a-Hf$_{23.7}$Mg$_{6.5}$Ge$_{3.2}$Al$_{2.5}$O$_{64.1}$ was studied in ML-r²SCAN with HSE06's shift (remark: a learned potential made the glass; this method failed a lab check), where its estimated Tauc band gap equals 5.44 eV.

BiClO$_2$Zn (P2$_1$/m) was studied in ML-r²SCAN, where its high-frequency dielectric constant ε$_∞$ (r2SCAN) equals 4.34.

Within an ML model of a dielectric-dependent hybrid + SOC, BaTiO$_3$/NaNb$_{0.5}$Sb$_{0.5}$O$_3$, (001) orientation, at the in-plane lattice constant of Ba$_{0.5}$Sr$_{0.5}$TiO$_3$ (remark: this method failed a lab check) is found to have a CBO (NaNb$_{0.5}$Sb$_{0.5}$O$_3$ relative to BaTiO$_3$) of 0.54 eV.

hexagonal PdTe (10$\bar{1}$0)/monoclinic TiS$_3$ (001) was studied in ML-r²SCAN+rVV10 with HSE06 band edges (remark: this method failed a lab check), where its barrier height Φ$_{Bn}$ equals 0.37 eV.

Ge$_2$LaO$_7$Sc (C2) was studied in ML-r²SCAN, where its static dielectric constant ε$_0$ equals 12.6.

inverse perovskite Ti$_3$AlN (110)/rhombohedral CuGaO$_2$ (01$\bar{1}$2) was studied in ML-r²SCAN+rVV10 (remark: this method failed a lab check), where its work of separation W$_{sep}$ equals 3.04 J m-2.

Within ML-r²SCAN and r²SCAN+rVV10, LaRbSe$_4$Si (P2$_1$) is found to have a high-frequency dielectric constant of 4.87.

Bi on Si's site in Ca2Si (Pnma) was studied in ML-r²SCAN with HSE06 band edges (remark: further charges may be stable), where its E(0/+) - E$_{VBM}$ equals 0.67 eV.

CdO$_8$SnV$_2$ (C2/m) was studied in ML-r²SCAN (remark: without LO-TO splitting), where its maximum zone-center phonon frequency (no LO-TO splitting) equals 968 1/cm.

Within ML-HSE, Cu2PdF8 (P-1) is found to have an estimated VBM–CBM gap of 2.89 eV.

Within ML-r²SCAN, crystalline Hf$_3$TaN$_4$ in contact with a-Al$_2$O$_3$ (remark: a learned potential made the glass; this method failed a lab check) is found to have a Φ$_m$,eff of 4.93 eV.

Ge incorporated on the Zr sublattice (GeZr) in CoIrSb$_2$Zr$_2$ (I$\bar{4}$2d) was studied in ML-r²SCAN with HSE06 band edges (remark: further charges may be stable), where its E(0/+) - E$_{VBM}$ equals 0.46 eV.

amorphous Ge33Si13Se44S10 was studied in ML-r²SCAN+D3 (remark: a learned potential made the glass), where its estimated bandgap without tail states equals 1.72 eV.

Within ML-r²SCAN, Mg2TmZn3 (P4/mmm) is found to have a plasma energy ħω_p of 5.78 eV.

Within ML-RPBE, a (111)-oriented Pt$_3$Zn surface (Pm$\bar{3}$m) is found to have a hydrogen adsorption energy calculated with the RPBE functional of -0.35 eV.

amorphous La32Zr27Si24Al17 oxide was studied in ML-r²SCAN+rVV10 (remark: a learned potential made the glass), where its ΔE$_{form}$ equals -3.49 eV per atom.